These calculated values have been blurred a little, so none is exact

Formula  Space group  Case  Method  Remark  Result
ZnS  F-43m, no. 216  Sn_{i} diffusion, zinc-blende, 2+ charge state  approximate r2SCAN meta-GGA  In r2SCAN a form with the displaced host atom further from the guest, or the host further rearranged, lies up to 0.2 eV below the lowest compact form  migration barrier (in all three dimensions) 0.99 eV
Ga2O3  C2/m  Pt migration by the interstitial mechanism, β-phase, charge +2  approximate r2SCAN meta-GGA  -  migration barrier (along [0 1 0]) 1.08 eV
α-quartz SiO2  P3221, no. 154  S on the O site adjacent to As on the Si site  approximate HSE06 hybrid DFT  -  binding energy (positive if they attract) (As_Si(+1) + S_O(0) → As_Si–S_O(+1)) 0.7 eV
HfZrO4  Pc  Al on Zr's site next to La on Zr's site, an ordered alloy  approximate HSE06 hybrid DFT  -  binding energy (positive if they attract) (Al_Zr(-1) + La_Zr(-1) → Al_Zr–La_Zr(-2)) 0.24 eV
InGaZnO4  P2/m, no. 10  interstitial vanadium diffusion, ordered crystalline, 2+ charge state, unpaired electrons: 3  approximate HSE06 hybrid DFT  In r2SCAN a form with the displaced host atom further from the guest, or the host further rearranged, lies up to 0.3 eV below the lowest compact form; At the lowest form or the saddle a carrier is only weakly bound, and spreads over much of the supercell  migration barrier (along [0 1 0]) 0.88 eV
ordered Si0.5Ge0.5  F-43m, no. 216  F_{i} diffusion, ordered zinc-blende, 1- charge state  approximate HSE06 hybrid DFT  -  migration barrier (in all three dimensions) 0.89 eV
4H-SiC  P63mc, no. 186  Sc on the Si site adjacent to O on the C site  approximate HSE06 hybrid DFT  -  transition level above valence band (+1/0) 3.13 eV
ZB GaAs  -  Si on the As site adjacent to Si on the As site  approximate HSE06 hybrid DFT  -  transition level above valence band (-1/-2) 0.43 eV
HfSiO4  I41/amd, no. 141  N on the O site adjacent to N on the O site  approximate HSE06 hybrid DFT  -  binding energy (positive if they attract) (N_O(+1) + N_O(+1) → N_O–N_O(+2)) 2.95 eV
tungstenite (WS2)  P63/mmc, no. 194  Cl on the S site  approximate HSE06 hybrid DFT  -  transition level above valence band (+1/0) 1.01 eV
sphalerite-type CdTe  -  As on the Te site adjacent to Ag on the Cd site  approximate HSE06 hybrid DFT  the host may rearrange around Ag_Cd–As_Te(0); the host may rearrange around As_Te(+1)  binding energy (positive if they attract) (Ag_Cd(-1) + As_Te(+1) → Ag_Cd–As_Te(0)) 1.13 eV
ZrO2  P21/c, no. 14  Vac_{Zr}-mediated Hf_{Zr} diffusion, monoclinic, 4- charge state  approximate r2SCAN meta-GGA  -  migration barrier (along [0 0 1]) 2.95 eV
ZnTe  F-43m, no. 216  Al_{i} diffusion, zinc-blende, 1+ charge state  approximate r2SCAN meta-GGA  -  migration barrier (in all three dimensions) 1.11 eV
diamond (C)  -  H in an interstitial position adjacent to a native C interstitial  approximate HSE06 hybrid DFT  -  binding energy (positive if they attract) (C_i(0) + H_i(0) → C_i–H_i(0)) 3.88 eV
beta-Si3N4  -  C on the Si site adjacent to B on the Si site  approximate HSE06 hybrid DFT  -  transition level above valence band (-1/-2) 4.53 eV
monoclinic HfO2  -  S on the O site adjacent to In on the Hf site  approximate HSE06 hybrid DFT  a level of In_Hf–S_O may be missing  transition level above valence band (+1/-1) 2.31 eV
wurtzite AlN  -  N vacancy defect adjacent to Be on the Al site  approximate HSE06 hybrid DFT  -  transition level above valence band (+1/0) 1.49 eV
bixbyite Y2O3  -  H in an interstitial position adjacent to H in an interstitial position  approximate HSE06 hybrid DFT  -  transition level above valence band (0/-2) 3.88 eV
diamond-cubic Ge  Fd-3m  As on Ge's site next to a vacancy of Ge  approximate HSE06 hybrid DFT  -  transition level above valence band (-1/-2) 0.47 eV
rock-salt MgO  -  O vacancy defect adjacent to Na on the Mg site  approximate HSE06 hybrid DFT  -  binding energy (positive if they attract) (Na_Mg(-1) + v_O(+1) → Na_Mg–v_O(0)) 0.36 eV
wurtzite BeO  P63mc, no. 186  Be vacancy defect adjacent to B on the Be site  approximate HSE06 hybrid DFT  some electrons of B_Be–v_Be(-5) may be the host's own; B_Be–v_Be(-5) may not be converged; B_Be(-4) can rearrange into a lower defect; B_Be(-4) may not be converged  binding energy (positive if they attract) (Fermi level at the conduction band's bottom) -2.82 eV
rhombohedral LaAlO3  R-3c, no. 167  N on the O site adjacent to Hf on the Al site  approximate HSE06 hybrid DFT  -  binding energy (positive if they attract) (Fermi level at mid-gap) -0.04 eV
cubic BAs  -  H in an interstitial position adjacent to Be on the B site  approximate HSE06 hybrid DFT  -  binding energy (positive if they attract) (Be_B(-1) + H_i(+1) → Be_B–H_i(0)) 0.88 eV
diamond cubic Si  -  N in an interstitial position adjacent to C in an interstitial position  approximate HSE06 hybrid DFT  -  binding energy (positive if they attract) (C_i(0) + N_i(-1) → C_i–N_i(-1)) 3.5 eV
cubic BN  -  N vacancy defect adjacent to Mg on the B site  approximate HSE06 hybrid DFT  -  transition level above valence band (+1/0) 1.2 eV
wurtzite ZnO  P63mc  Cu on Zn's site next to N on O's site  approximate HSE06 hybrid DFT  -  binding energy (positive if they attract) (Cu_Zn(0) + N_O(0) → Cu_Zn–N_O(0)) 0.53 eV
ZrSiO4  I41/amd, no. 141  Ga_{i} diffusion, zircon-type, 3+ charge state  approximate HSE06 hybrid DFT  -  migration barrier (along [0 0 1]) 0.52 eV
Pt  Fm-3m  N migration by the interstitial mechanism, fcc  approximate r2SCAN meta-GGA  -  migration barrier (in all three dimensions) 1.9 eV
tetragonal SrTiO3  -  Sc on the Ti site adjacent to Mg on the Ti site  approximate HSE06 hybrid DFT  sensitive to the host's soft mode; the perfect host can distort, which the reference lacks; Mg_Ti–Sc_Ti(-1) has rearranged away from the named sites; the host may rearrange around Mg_Ti–Sc_Ti(-1)  transition level above valence band (-1/-3) 0.61 eV
anatase TiO2  I41/amd, no. 141  oxygen divacancy  approximate HSE06 hybrid DFT  the host may rearrange around v_O–v_O(+3); at or just beyond a band edge in HSE06  transition level above valence band (+4/+3) 4.1 eV
ordered In0.5Ga0.5As  P-4m2, no. 115  Cl_{i} diffusion, ordered zinc-blende, 1+ charge state  approximate r2SCAN meta-GGA  -  migration barrier (within the (0 0 1) plane) 0.72 eV
2H-WSe2  P63/mmc  Ta on W's site next to a vacancy of W  approximate HSE06 hybrid DFT  -  binding energy (positive if they attract) (Ta_W(-1) + v_W(-1) → Ta_W–v_W(-2)) 0.15 eV